Q: What does ML-r²SCAN+rVV10 give for a neutral V_{O} center in La2 Mo1 O12 Te3 (space group #62) (O-rich growth conditions)?
A: The energy of formation is 2.92 eV.

Task: estimate the ML-r2SCAN result for a neutral V_{O} center in In1 O12 Tl7 (space group #148) (O-rich growth conditions).
Answer: energy of formation 1.11 eV

Q: What does ML-r2SCAN give for a neutral v_{N} center in N3 Ti3 V2 (space group #139) (N-rich growth conditions)?
A: The energy of formation is 3.46 eV.

Task: estimate the ML-r2SCAN result for a neutral Se vacancy in LiSr3BAs2Se2 (space group P2/m) (Se-rich).
Answer: energy of formation 5.18 eV

Task: estimate the ML-r2SCAN result for a neutral V_{N} center in Hf7 N9 Nb2 (space group #225) (N-rich growth conditions).
Answer: energy of formation 0.52 eV

Task: estimate the ML-r2SCAN result for a neutral V_{Zr} center in Ag3 Te4 Zr1 (space group #215) (Zr-rich growth conditions).
Answer: energy of formation 4.98 eV

Q: What does ML-r²SCAN+rVV10 give for a neutral V_{Ba} center in Ba1 Li2 Te2 (space group #62) (Ba-rich growth conditions)?
A: The energy of formation is 5.90 eV.

Q: What does ML-r²SCAN+rVV10 give for a neutral V_{Al} center in Al1 B1 Sb2 (space group #122) (Al-rich growth conditions)?
A: The energy of formation is 2.61 eV.

Q: What does ML-r2SCAN give for a neutral V_{Se} center in Ag1 Se1 Y2 (space group #63) (Se-rich growth conditions)?
A: The energy of formation is 4.64 eV.

Q: What does ML-r2SCAN give for a neutral V_{Co} center in Co4 Cu1 Mg1 (space group #216) (Co-rich growth conditions)?
A: The energy of formation is 1.10 eV.

Task: estimate the ML-r2SCAN result for a neutral V_{Ga} center in Al1 Ba1 Ga2 (space group #225) (Ga-rich growth conditions).
Answer: energy of formation 0.11 eV

Task: estimate the ML-r2SCAN result for a neutral V_{O} center in At1 Np1 O1 (space group #129) (O-rich growth conditions).
Answer: energy of formation 6.50 eV

Q: What does ML-r2SCAN give for a neutral As vacancy in MnAs3 (space group Im-3) (As-rich)?
A: The energy of formation is 1.45 eV.

Q: What does ML-r2SCAN give for a neutral O vacancy in Ba3TiNbO7 (space group I4mm) (O-rich)?
A: The energy of formation is 6.07 eV.

Q: What does ML-r²SCAN+U give for a neutral V_{O} center in As4 Ni3 O16 Zn3 (space group #14) (O-rich growth conditions)?
A: The energy of formation is 2.39 eV.

Task: estimate the ML-r²SCAN+rVV10 result for a neutral V_{K} center in K2Te3 (potassium tritelluride) (space group #62) (K-rich growth conditions).
Answer: energy of formation 3.03 eV